Source of all values: a machine-learned model estimating the named method's output, not calculations or measurements. Some random noise has been added.

According to estimated r2SCAN, the segregation energy (final minus initial energy as the dopant leaves the semiconductor interior for the best interface site) for a single Te atom replacing Si in the interfacial region of Pb/Si(001) (remark: an idealized interface) equals -2.2 eV.
The entry for BN (P63/mmc) containing the vanadium interstitial and W at a site normally held by B as nearest neighbours records the estimated HSE06 association energy (energy released on pairing, with all species neutral) as 1.47 eV.
As for Sr occupying one Mo site directly beside Te at a site normally held by S in MoS2 (P63/mmc), the complex binding energy (sum of the two neutral formation energies minus that of the neutral pair) with estimated HSE06 comes out at 0.2 eV.
For O at an interstitial site in the first coordination shell of a single H interstitial in AlAs (F-43m), the pairing energy (isolated neutral defects minus neutral pair, positive if bound) at the estimated HSE06 level of theory is about 2.1 eV.
Method: estimated HSE06; property: binding energy; structure: a single P atom replacing Ge adjacent to an extra N atom between lattice sites in SiGe (F-43m) (remark: all defects neutral); value: 1.86 eV.
The estimated r2SCAN functional places the solute segregation energy (energy with the dopant at its preferred interface site less that with it in the semiconductor) for an interface between Ti2N (relaxed from COD 1100031) and Si(001) containing a single Ge atom replacing Si (remark: an idealized interface) at 0.1 eV.
